Os(0001) coating on rutile-structured TiO2(101) by ML-r2SCAN+rVV10 with HSE06 band edges => n-SBH 0.82 eV
Os(0001) on AlF3(11−20) (rhombohedral trifluoride structure) by ML-r2SCAN+rVV10 with HSE06 band edges => n-SBH 2.42 eV
Cu(001) on BaWO4(101) (scheelite structure) by ML-r2SCAN+rVV10 with HSE06 band edges => n-SBH 2.44 eV
Sn(100) on In2O3(0001) (corundum structure) by ML-r2SCAN+rVV10 with HSE06 band edges => n-SBH -0.49 eV
Os(0001) coating on ScN(001) by ML-r2SCAN+rVV10 with HSE06 band edges => n-SBH -0.05 eV
CoAl(110) coating on BaF2(110) by ML-r2SCAN+rVV10 with HSE06 band edges => n-SBH 3.26 eV
W(110) coating on MgTiO3(10−14) by ML-r2SCAN+rVV10 with HSE06 band edges => n-SBH 0.95 eV
Y(0001) coating on ZrSiO4(101) by ML-r2SCAN+rVV10 with HSE06 band edges => n-SBH 1.61 eV
Fe(110) coating on CuAlO2(01−12) by ML-r2SCAN+rVV10 with HSE06 band edges => n-SBH 1.74 eV
Pt(111) coating on YOF(0001) by ML-r2SCAN+rVV10 with HSE06 band edges => n-SBH 4.34 eV
Pb(001) coating on Sc2Si2O7(110) by ML-r2SCAN+rVV10 with HSE06 band edges => n-SBH 1.75 eV
Pd(001) on SnO(001) (litharge structure) by ML-r2SCAN+rVV10 with HSE06 band edges => n-SBH 0.01 eV
Zn(0001) coating on LaOBr(001) by ML-r2SCAN+rVV10 with HSE06 band edges => n-SBH 1.53 eV
Ru(0001) coating on KTaO3(110) by ML-r2SCAN+rVV10 with HSE06 band edges => n-SBH -0.07 eV
Os(0001) coating on BaO(001) by ML-r2SCAN+rVV10 with HSE06 band edges => n-SBH 1.96 eV
CuPd(110) coating on MgF2(101) by ML-r2SCAN+rVV10 with HSE06 band edges => n-SBH 3.60 eV
Ni(111) on BaWO4(001) (scheelite structure) by ML-r2SCAN+rVV10 with HSE06 band edges => n-SBH 2.07 eV
Pd(111) coating on SnO2-ended BaSnO3(001) by ML-r2SCAN+rVV10 with HSE06 band edges => n-SBH 0.60 eV
Ni(111) coating on MgGa2O4(001) by ML-r2SCAN+rVV10 with HSE06 band edges => n-SBH 1.68 eV
Ir(111) coating on NaF(001) by ML-r2SCAN+rVV10 with HSE06 band edges => n-SBH 5.04 eV
Rh(111) coating on Sr-ended SrSnO3(010) by ML-r2SCAN+rVV10 with HSE06 band edges => n-SBH 0.72 eV
Rh(111) on Zr-ended CaZrO3(010) (orthorhombic perovskite structure) by ML-r2SCAN+rVV10 with HSE06 band edges => n-SBH 2.71 eV
Sb(0001) on GaPO4(01−12) (berlinite structure) by ML-r2SCAN+rVV10 with HSE06 band edges => n-SBH 2.20 eV
TiAl(101) coating on LaInO3(100) by ML-r2SCAN+rVV10 with HSE06 band edges => n-SBH 0.66 eV
Ce(001) on SiO2(100) (rutile structure) by ML-r2SCAN+rVV10 with HSE06 band edges => n-SBH 2.14 eV
Sb(0001) coating on WO3(001) by ML-r2SCAN+rVV10 with HSE06 band edges => n-SBH 0.36 eV
Fe(110) on Li2O(111) (antifluorite structure) by ML-r2SCAN+rVV10 with HSE06 band edges => n-SBH 4.55 eV
RuAl(110) coating on Sr2TiO4(001) by ML-r2SCAN+rVV10 with HSE06 band edges => n-SBH 0.45 eV
Al(001) coating on MgF2(110) by ML-r2SCAN+rVV10 with HSE06 band edges => n-SBH 2.36 eV
Cu(111) coating on AlF3(10−10) by ML-r2SCAN+rVV10 with HSE06 band edges => n-SBH 2.50 eV
Ir(111) coating on SrF2(111) by ML-r2SCAN+rVV10 with HSE06 band edges => n-SBH 4.30 eV
Pt(111) coating on quartz-structured GeO2(0001) by ML-r2SCAN+rVV10 with HSE06 band edges => n-SBH 1.16 eV